Estimates, from a fitted model

The reference value for the ML-estimated Debye temperature Θ_D of Ce0.2La0.8H2.9 is 342 K.

The reference value for the ML-estimated Vickers hardness of Sc₀.₆₇V₀.₃₃C is 9.1 GPa.